Crystal; Symmetry; System; Theory; Result
rhombohedral Ir7Ni2Co2Fe(01-12) surface; R-3m, #166; -; ML-DFT-r2SCAN; *H2O adsorption energy ΔE from r2SCAN -0.64 eV
monoclinic SrSnP2O8(110) surface; C2/c, #15; -; an ML model of the study of adsorption in HSE06+D4 (starting from r2SCAN's structures); NH3 adsorption energy (HSE06+D4) -1.50 eV
orthorhombic RuTaH(111) surface; Pmma, #51; -; ML-BEEF-vdW, on RPBE's structures; CO adsorption energy (BEEF-vdW) -1.86 eV
monoclinic Ti2ScN3(11-1) surface; C2/m, #12; -; ML-RPBE; H adsorption energy (RPBE) 0.19 eV
cubic PtMg3(111) surface; Pm-3m, #221; -; an ML model of the study of adsorption in HSE06 (starting from r2SCAN's structures); hydrogen adsorption energy calculated with the HSE06 hybrid functional -0.42 eV
triclinic Ti2Zr12HfC15(-111) surface; P1, #1; -; ML-RPBE; C adsorption energy (RPBE) 1.81 eV
tetragonal Ga2Ag2La(001) surface; P4/nmm, #129; -; ML-BEEF-vdW, on RPBE's structures; ΔE_ads of O* (DFT, BEEF-vdW) -1.71 eV
cubic OsNbTa2(211) surface; Fm-3m, #225; -; an ML model of the study of adsorption in HSE06 (starting from r2SCAN's structures); oxygen adsorption energy calculated with the HSE06 hybrid functional -2.61 eV
orthorhombic Hf4Ge3C(001) surface; Pmm2, #25; -; ML-BEEF-vdW, on RPBE's structures; ΔE_ads of H* (DFT, BEEF-vdW) -0.07 eV
tetragonal MoNiHfO3(001) surface; P4/mmm, #123; -; an ML model of the study of adsorption in HSE06+D4 (starting from r2SCAN's structures); CO adsorption energy (HSE06+D4) -1.39 eV
orthorhombic MoTi7As8(150) surface; Imm2, #44; -; ML-DFT-r2SCAN; F adsorption energy (r2SCAN) -2.04 eV
rhombohedral InCaAsTe(11-20) surface; R3m, #160; -; an ML model of the study of adsorption in HSE06 (starting from r2SCAN+rVV10's structures); sulfur adsorption energy calculated with the HSE06 hybrid functional -0.53 eV
rhombohedral Cr3OSe3(10-11) surface; R-3, #148; -; an ML model of the study of adsorption in HSE06+D4 (starting from r2SCAN+rVV10's structures); energy of adsorption of hydrogen from D4-corrected HSE06 -0.40 eV
NbMnFeAl; F-43m; (331) surface; an ML model of the study of adsorption in HSE06+D4 (starting from r2SCAN+rVV10's structures); CO adsorption energy (HSE06+D4) -2.51 eV
orthorhombic Ir9GaSc8Y15(100) surface; Cmm2, #35; -; ML-RPBE; energy of adsorption of CH3 (GGA-RPBE) 0.09 eV
ZrCu2Sb2; P63/mmc; (0001) surface; ML-DFT-r2SCAN; S adsorption energy (r2SCAN) -0.42 eV
V2Co3Si; P63/mmc; (0001) surface; ML-RPBE; O adsorption energy (RPBE) -1.15 eV
tetragonal Sn3GaZn2(112) surface; I-42d, #122; -; ML-RPBE; C adsorption energy (RPBE) 3.87 eV
SrTh3ON3; I4/mmm; (001) surface; ML-RPBE; H adsorption energy (RPBE) -0.50 eV
tetragonal CaHgCu2Se4(001) surface; I-42m, #121; -; an ML model of the study of adsorption in HSE06+D4 (starting from r2SCAN's structures); energy of adsorption of hydrogen from D4-corrected HSE06 -0.22 eV
Ni3Ge6Te13; Pmn21; (210) surface; an ML model of the study of adsorption in HSE06 (starting from r2SCAN's structures); hydrogen adsorption energy calculated with the HSE06 hybrid functional -0.22 eV
Ag2BeSnSe4; I-4; (100) surface; ML-RPBE; energy of adsorption of OH (GGA-RPBE) 0.08 eV
orthorhombic Zr3SiN(010) surface; Cmcm, #63; -; an ML model of the study of adsorption in HSE06+D4 (starting from r2SCAN's structures); OH adsorption energy (HSE06+D4) -2.61 eV
orthorhombic CrWV14(511) surface; Cmmm, #65; -; ML-RPBE; O adsorption energy (RPBE) -2.52 eV